- intermetallic Pt3VMo8 [Immm]: ML-r2SCAN meta-GGA width of the hyperbolic region 0.000 eV
- Zr2AlN [P63/mmc]: ML-r2SCAN meta-GGA width of the hyperbolic region 0.000 eV